# ML estimates for possibly hypothetical materials (not simulated directly)

trigonal ErRh3Zn2 (space group #164); ML-DFT (r2SCAN); real part of the relative permittivity at 633 nm: -2.0